| compound | symmetry | method | plasma frequency [eV] |
|---|---|---|---|
| Ag2AuZn | I4/mmm, #139 | ML-DFT-r2SCAN | 8.47 |